Estimated by a model fitted to DFT

| Formula | Space group | Case | Method | Remark | (-1/-2) level measured from the valence band maximum [eV] |
|---|---|---|---|---|---|
| polar orthorhombic HfO2 | Pca21 | Co_i-H_i pair | ML-HSE06 | shallow levels aren't counted | 5.11 |